Estimates, from a fitted model

Columns: ML-estimated ε_∞; ML-estimated heat of formation [eV/atom]; ML-estimated band gap [electron-volts]; ML-estimated volume per atom [Å^3]; ML-estimated modulus of compression [GPa]
SmFO is 3.41 -4.2 6.10 14.2 131
Tl2TmI3Cl6 is 3.96 -1.2 2.42 35 13.8
PGe<sub>3</sub> is 15.3 -0.05 0.63 21 53